Output of a DFT surrogate for known or invented materials (not simulated directly):

When ZrGe on BAs(110) is calculated with ML-r²SCAN, the interfacial energy σ is 0.68 J/m^2.